Machine-learning estimates, not calculations

surrogate r2SCAN+rVV10 gives I-4 Cu2ZnSnS4(100) on F-43m BeSe(110) a work of separation of 0.55 J/m².
surrogate r2SCAN+rVV10 predicts that hexagonal Hf5Si3 (0001) deposited on rhombohedral Bi2Te3 (0001) (remark: this method failed a lab check: work of separation) has a work of separation of 2.27 J/m².
surrogate r2SCAN+rVV10 predicts that tetragonal TaO2 (101) deposited on orthorhombic Co2Si (001) has a work of separation of 2.88 J/m².
surrogate r2SCAN+rVV10 predicts that orthorhombic Pd3S (001) deposited on tetragonal K2HgO2 (001) (remark: this method failed a lab check: work of separation) has a work of separation of 0.82 J/m².